# Estimates from a network trained on simulations

When Ge3Sn (space group Imm2) is calculated with ML-PBEsol + SOC, the intrinsic resistivity at 300 K is 28 μΩ·cm.

When Sc2Ti2GaCN (space group R-3m) is calculated with ML-PBEsol, the intrinsic resistivity at 300 K is 42 μΩ·cm.

When intermetallic YIrBi3 (space group I4mm) is calculated with ML-PBEsol + SOC, the intrinsic resistivity at 300 K is 63 μΩ·cm.

We ran ML-r2SCAN on Sc8C3O (space group R-3m) and found that its intrinsic resistivity at 300 K is 32 μΩ·cm.

When intermetallic Sn3Pt2Pb (space group P3_221) is calculated with ML-PBEsol + SOC, the intrinsic resistivity at 300 K is 41 μΩ·cm.

We ran ML-r2SCAN on Ti3NbVNiO (space group P4/nmm) and found that its intrinsic resistivity at 300 K is 63 μΩ·cm.

We ran ML-PBEsol on Ca2Pt3In (space group R-3m) and found that its intrinsic resistivity at 300 K is 18 μΩ·cm.

When Ta2W3Mo (space group Cmmm) is calculated with ML-r2SCAN, the intrinsic resistivity at 300 K is 5 μΩ·cm.

When intermetallic La3Ga7 (space group Cmmm) is calculated with ML-r2SCAN, the intrinsic resistivity at 300 K is 89 μΩ·cm.

We ran ML-r2SCAN on intermetallic Ti3VIr (space group Pm-3m) and found that its intrinsic resistivity at 300 K is 54 μΩ·cm.

We ran ML-PBEsol + SOC on magnesium manganese gallium carbide (MgMn35Ga23C9) (space group Fmm2) and found that its intrinsic resistivity at 300 K is 145 μΩ·cm.

We ran ML-r2SCAN on palladium telluride (Pd2Te) (space group Pnma) and found that its intrinsic resistivity at 300 K is 52 μΩ·cm.

We ran ML-PBEsol on titanium lead silicide (Ti2PbSi3) (space group Pmmn) and found that its intrinsic resistivity at 300 K is 34 μΩ·cm.

We ran ML-PBEsol on intermetallic Al5Co4Sn15 (space group Cmmm) and found that its intrinsic resistivity at 300 K is 54 μΩ·cm.

When intermetallic RbNaMn3 (space group Pmmm) is calculated with ML-r2SCAN, the intrinsic resistivity at 300 K is 62 μΩ·cm.

When In3Se2S2 (space group P4mm) is calculated with ML-r2SCAN, the intrinsic resistivity at 300 K is 47 μΩ·cm.

We ran ML-PBEsol on intermetallic Y2Cu3Al5 (space group P4mm) and found that its intrinsic resistivity at 300 K is 13 μΩ·cm.

We ran ML-r2SCAN on Sc3C2Sb (space group P6_3/mmc) and found that its intrinsic resistivity at 300 K is 21 μΩ·cm.

We ran ML-r2SCAN on ZrBi3Se3O2 (space group P-62m) and found that its intrinsic resistivity at 300 K is 85 μΩ·cm.

We ran ML-PBEsol + SOC on Ta3N (space group Pm-3n) and found that its intrinsic resistivity at 300 K is 59 μΩ·cm.

We ran ML-r2SCAN on Al4Zn4CoCaGe4 (space group P3m1) and found that its intrinsic resistivity at 300 K is 23 μΩ·cm.

We ran ML-PBEsol on holmium telluride (HoTe3) (space group Pbcm) and found that its intrinsic resistivity at 300 K is 30 μΩ·cm.

We ran ML-r2SCAN on HfZrC2 (space group R-3m) and found that its intrinsic resistivity at 300 K is 15 μΩ·cm.

When intermetallic CeMgRu (space group C2/m) is calculated with ML-r2SCAN, the intrinsic resistivity at 300 K is 77 μΩ·cm.